These notes report only estimates from a machine-learned model of what the named methods would give, not calculations or measurements. Some random noise has been added.

For a defect pair in La2O3 (P-3m1) with Sb on the O sublattice next to the Cl_O substitutional defect, the neutral-state binding energy expected from ML-predicted HSE06 is 2.3 eV.
For an empty W lattice site and the Ge_W substitutional defect in adjacent positions in the bulk 2H-WSe2 lattice, ML-predicted HSE06 gives the neutral-pair binding energy as about 0.6 eV.
Note on Ti at a site normally held by Zr and a single N interstitial in adjacent positions in the HfZrO4 (Pc) lattice: binding energy (energy released when two neutral defects form a neutral pair) with ML-predicted HSE06 is 1.2 eV.
If you need the pair stabilization energy (energy saved by combining two neutral defects into a neutral complex) for a complex of Ge at a site normally held by In and one Sb atom in place of a host Ga atom at nearest-neighbour separation in InGaAs2 (P-4m2), ML-predicted HSE06 gives -0.1 eV.
Density functional theory with ML-predicted HSE06 puts the complex binding energy (sum of the two neutral formation energies minus that of the neutral pair) for a defect pair in bulk 2H-WS2 with Br substituting for S next to Ni on the W sublattice at about 2.30 eV.
For a system consisting of the first-neighbour pair formed by P substituting for O and an extra Mn atom between lattice sites in SnO2, the ML-predicted HSE06 association energy (energy released on pairing, with all species neutral) is about 2.5 eV.
Method: ML-predicted HSE06; property: pairwise binding energy; structure: bulk 2H-WS2 with the Fe interstitial sitting right next to the V_W defect (remark: all defects neutral); value: about 3.9 eV.
The ML-predicted HSE06 pair binding energy (energy of the isolated neutral defects minus that of the neutral pair) for S at an interstitial site immediately neighbouring P substituting for O in SnO2 is 3.25 eV.
